Ba4CoAg6Mo2 in P3m1; ML-r²SCAN; estimated energy gap 0.00 eV